Machine-learning estimates, not calculations

wurtzite GaN, Y occupying one Ga site as a nearest neighbour of Nb occupying one Ga site by ML-estimated HSE06 => defect-pair binding energy for Nb_Ga(+2) + Y_Ga(0) → Nb_Ga–Y_Ga(+2) 0.23 eV
4H-SiC, I on the Si sublattice paired with a single S atom replacing C at nearest-neighbour distance by ML-HSE06 => binding energy of the complex formed via I_Si(0) + S_C(+1) → I_Si–S_C(+1) 1.89 eV